Estimates, from a fitted model

# ML-estimated lattice parameter c [nm]; ML-estimated ΔH_f [eV/atom]
intermetallic Ce2Pd2In (space group P4/mbm) = 0.374 -0.8
rubidium thulium telluride (RbTmTe2) (space group R-3m) = 2.64 -1.6
potassium tin bromide (KSn3Br9) (space group P-31m) = 1.18 -1.0
KAg6S4 (space group I4/mmm) = 0.83 -0.33
intermetallic Ce7Ni16 (space group I-42m) = 0.84 -0.39
ytterbium bismuth tungsten sulfide (Yb5.8Bi0.2WS12) (space group R-3) = 1.08 -1.8
copper lead fluoride (CuPbF6) (space group R-3) = 1.25 -1.9
barium lanthanum cadmium sulfide (BaLa2CdS5) (space group I4/mcm) = 1.43 -2.1
intermetallic HoMn5.7Cd0.3Sn6 (space group P6/mmm) = 0.96 -0.19
vanadium aluminum indium carbide (V2Al0.45In0.55C) (space group P6_3/mmc) = 1.53 -0.44
Rb4As6Cd (space group P-3) = 0.96 -0.44
dysprosium cobalt antimonide (Dy26Co8Sb9) (space group P4/mbm) = 0.54 -0.71
Sr3Dy2O5Br2 (space group I4/mmm) = 2.02 -3.3
GeMn0.92NiCo0.08 (space group P6_3/mmc) = 0.60 -0.32
KInS2O6 (space group P6_3mc) = 1.14 -1.7
MgNa8Rb3S6N2O36 (space group R-3) = 1.36 -1.5